Compound	Symmetry	Theory	Valence spin splitting [meV]
Rb3AgCl4	Pmn21	ML-r2SCAN+SOC	0.00
H10C8Br3Cl3O10	Ama2	ML-r2SCAN+SOC	0.43
ScCuGeSe3	#63	ML-r2SCAN+SOC	0.00
KNaAl2O(PO4)2	Pnma	ML-r2SCAN+SOC	0.00
TaNdCa2O6	#2	ML-r2SCAN+SOC	0.00
hexagonal perovskite Nb4Ba5O15	-	ML-r2SCAN+SOC	0.00
ZrAg4Te4	#121	ML-r2SCAN+SOC	40.74
Au6RbCs3S5	#157	ML-r2SCAN+SOC	0.06
HfAgRaF7	#62	ML-r2SCAN+SOC	0.00
Bi2AcRb3S6	#12	ML-r2SCAN+SOC	0.00
UAg2Rb2Te4	#12	ML-r2SCAN+SOC	0.00
Sr6CaSnIn6O18	#31	ML-r2SCAN+SOC	0.02